Values estimated by a neural network

crystal & symmetry & case & functional & median τ of heat-carrying phonons [ps] \\
\hline
Be1 Ca2 Sb2 & I$\bar{4}$2d & at 300 kelvin & ML-r2SCAN+rVV10 & 10.5 \\
Mo1 Se6 V2 & C222 & at 300 kelvin & ML-DFT-r2SCAN & 26.8 \\
Cr1 Ga2 In1 S6 & C2/c & at 300 kelvin & ML-DFT-r2SCAN & 27.9 \\
Ge3 Rb6 Se13 Zr2 & P3 & at 300 kelvin & ML-r2SCAN+rVV10 & 7.6 \\